Surrogate-model predictions

Cu$_6$Sn$_5$ (100) (C2/c) with a ScNi$_2$ (100) (Fd$\bar{3}$m) overlayer | ML-predicted r2SCAN+rVV10 | work of separation W$_{sep}$ 2.95 J/m²
Ta (110) (Im$\bar{3}$m) with a MgAg (100) (Pm$\bar{3}$m) overlayer | ML-predicted r2SCAN+rVV10 | work of separation W$_{sep}$ 2.8 J/m²
interface between Pt (001) and B-terminated aluminium diboride-type YB$_2$ (0001) | ML-predicted r2SCAN+rVV10 (remark: this method has passed no lab check, and failed one on pairs that react) | work of separation W$_{sep}$ 5.29 J/m²
LaRu$_2$ (100) (Fd$\bar{3}$m) with a ScAl$_3$ (100) (Pm$\bar{3}$m) overlayer | ML-predicted r2SCAN+rVV10 | work of separation W$_{sep}$ 3.58 J/m²
Fd-3m Fe3O4(100) on I4/mmm In(001) | ML-predicted r2SCAN+rVV10 | work of separation W$_{sep}$ 0.89 J/m²
Ag (110) (Fm$\bar{3}$m) with a BaNbO$_3$ (100) (Pm$\bar{3}$m) overlayer | ML-predicted r2SCAN+rVV10 | work of separation W$_{sep}$ 1.31 J/m²
HoTl (111) (Pm$\bar{3}$m) with a TiSb$_2$ (112) (I4/mcm) overlayer | ML-predicted r2SCAN+rVV10 | work of separation W$_{sep}$ 2.31 J/m²
YGe$_3$ (001) (Cmcm) with a MgAg (111) (Pm$\bar{3}$m) overlayer | ML-predicted r2SCAN+rVV10 | work of separation W$_{sep}$ 1.76 J/m²
Fm-3m ThSe(100) on Pm-3m CsHgF3(100) | ML-predicted r2SCAN+rVV10 (remark: this method failed a lab check: work of separation) | work of separation W$_{sep}$ 4.17 J/m²
B (01$\bar{1}$2) (R$\bar{3}$m) with a K$_2$PtS$_2$ (001) (Immm) overlayer | ML-predicted r2SCAN+rVV10 | work of separation W$_{sep}$ 0.35 J/m²
TiPtGe (110) (F$\bar{4}$3m) with a Zn$_2$SnO$_4$ (001) (Imma) [spinel (100)] overlayer | ML-predicted r2SCAN+rVV10 | work of separation W$_{sep}$ 2.61 J/m²
Hf$_2$Ge (101) (I4/mcm) with a Ta$_3$B$_2$ (110) (P4/mbm) overlayer | ML-predicted r2SCAN+rVV10 | work of separation W$_{sep}$ 4.36 J/m²
Ga$_4$GeO$_8$ (001) (C2/m) with a SiSe$_2$ (010) (Ibam) overlayer | ML-predicted r2SCAN+rVV10 | work of separation W$_{sep}$ 0.31 J/m²
NiSi$_3$P$_4$ (101) (I$\bar{4}$2m) with an Ir$_2$Si (001) (Pnma) overlayer | ML-predicted r2SCAN+rVV10 (remark: this method failed a lab check: work of separation) | work of separation W$_{sep}$ 3.32 J/m²
Li$_2$Te (111) (Fm$\bar{3}$m) with an YGa$_2$ (10$\bar{1}$1) (P6/mmm) overlayer | ML-predicted r2SCAN+rVV10 (remark: this method failed a lab check: work of separation) | work of separation W$_{sep}$ 0.73 J/m²
Mg$_2$SiO$_4$ (100) (Pnma) with a TiO (001) (C2/m) overlayer | ML-predicted r2SCAN+rVV10 (remark: this method failed a lab check: work of separation) | work of separation W$_{sep}$ 1.48 J/m²
Fd-3m LaRu2(111) on Fm-3m Co2FeGa(100) | ML-predicted r2SCAN+rVV10 | work of separation W$_{sep}$ 3.17 J/m²
Cs$_2$P$_3$ (001) (Fmmm) with a GeO$_2$ (01$\bar{1}$1) (P3$_1$21) overlayer | ML-predicted r2SCAN+rVV10 | work of separation W$_{sep}$ 0.97 J/m²
Re (0001) (P6$_3$/mmc) with a RuB$_2$ (100) (Pmmn) overlayer | ML-predicted r2SCAN+rVV10 | work of separation W$_{sep}$ 4.95 J/m²
Te$_2$O$_5$ (001) (P2$_1$) with an YSi (010) (Cmcm) overlayer | ML-predicted r2SCAN+rVV10 (remark: this method failed a lab check: work of separation) | work of separation W$_{sep}$ 2.65 J/m²
SiC (111)B (F$\bar{4}$3m) with a PtSe$_2$ (0001) (P$\bar{3}$m1) overlayer | ML-predicted r2SCAN+rVV10 (remark: this method failed a lab check: work of separation) | work of separation W$_{sep}$ 0.75 J/m²
Rb$_2$CaH$_4$ (001) (I4/mmm) with an AgYTe$_2$ (001) (P$\bar{4}$2$_1$m) overlayer | ML-predicted r2SCAN+rVV10 | work of separation W$_{sep}$ 0.26 J/m²
BaPd (010) (Cmcm) with a Ti$_2$GaC (0001) (P6$_3$/mmc) overlayer | ML-predicted r2SCAN+rVV10 | work of separation W$_{sep}$ 2.05 J/m²
GeS (100) (Pnma) with a TiO$_2$ (100) (P4$_2$/mnm) overlayer | ML-predicted r2SCAN+rVV10 | work of separation W$_{sep}$ 0.36 J/m²